These calculated values have been blurred a little, so none is exact

4H-SiC, Si vacancy paired with B at a site normally held by C at nearest-neighbour distance / approximate HSE06 (remark: B_C–v_Si(-2) can rearrange into a lower defect; B_C–v_Si can rearrange into a lower defect; v_Si can rearrange into a lower defect) / pair binding energy at total charge -2 0.56 eV
cubic BN, H at an interstitial site paired with substitutional C on the B site at nearest-neighbour distance / approximate HSE06 / charge-conserving binding energy for C_B(+1) + H_i(-1) → C_B–H_i(0) 3.36 eV
α-Al2O3, complex of calcium on the aluminum site and the oxygen vacancy / approximate HSE06 / charge-conserving binding energy for Ca_Al(-1) + v_O(+2) → Ca_Al–v_O(+1) 2.14 eV
germanium, As_Ge-F_i pair / approximate HSE06 / stabilization energy of the pair in As_Ge(+1) + F_i(-1) → As_Ge–F_i(0) 0.43 eV
zinc-blende InP, single P atom replacing In and the In monovacancy on neighbouring sites / approximate HSE06 (remark: P_In–v_In can rearrange into a lower defect; v_In(0) can rearrange into a lower defect; the host may rearrange around v_In(0); v_In can rearrange into a lower defect) / binding energy in the neutral charge state 2.84 eV
cubic BAs in F-43m, silicon atom occupying a boron site beside a Si_B substitution / approximate HSE06 / complex binding energy, Si_B(+1) + Si_B(+1) + 2 e⁻ → Si_B–Si_B(0) 0.39 eV
monoclinic ZrO2, empty O lattice site immediately neighbouring Nb occupying one Zr site / approximate HSE06 / pair binding energy at total charge +1 0.33 eV
InGaZnO4 in P2/m, F_O-F_i complex, an ordered alloy / approximate HSE06 (remark: F_i(+1) can rearrange into a lower defect; F_i can rearrange into a lower defect) / defect-pair binding energy for F_O(+1) + F_i(+1) → F_O–F_i(+2) -0.12 eV
wurtzite AlN, Li in place of one Al atom next to a V_N vacancy / approximate HSE06 / binding energy for Li_Al(-2) + v_N(+1) → Li_Al–v_N(-1) 2.1 eV
alpha-quartz GeO2 in P3121, 1NN complex of the H_i defect with an empty O lattice site / approximate HSE06 / binding energy (positive if they attract) (v_O(0) + H_i(+1) → v_O–H_i(+1)) 0.55 eV
monoclinic HfO2 in P21/c, Ba on Hf's site next to Lu on Hf's site / approximate HSE06 (remark: the host may rearrange around Ba_Hf–Lu_Hf(0); the host may rearrange around Ba_Hf(+1); a lower state of Ba_Hf(+1) may be missing) / binding energy (attraction positive) for Ba_Hf(+1) + Lu_Hf(-1) → Ba_Hf–Lu_Hf(0) 0.14 eV
rhombohedral LaAlO3 in R-3c, Ca_La-F_O pair / approximate HSE06 / binding energy, neutral complex from neutral partners 4.8 eV
HfZrO4 in Pc, complex of substitutional La on the Zr sublattice and N on the O site, an ordered alloy / approximate HSE06 / binding energy (positive if they attract) (La_Zr(-1) + N_O(+2) → La_Zr–N_O(+1)) 0.34 eV
hafnon, HfSiO4, N_O substitution paired with a Ti atom occupying a Hf site / approximate HSE06 / binding energy (positive if they attract) (Fermi level at the conduction band's bottom) -1.16 eV
α-quartz SiO2, carbon atom occupying an oxygen site next to a vacant oxygen site / approximate HSE06 (remark: C_O–v_O(+1) has rearranged away from the named sites) / fixed-charge binding energy for C_O(+1) + v_O(0) → C_O–v_O(+1) 3.22 eV
beta-Si3N4, Hf on Si's site next to interstitial O / approximate HSE06 (remark: the host may rearrange around O_i(-2)) / binding energy of the pair in charge state -2 1.7 eV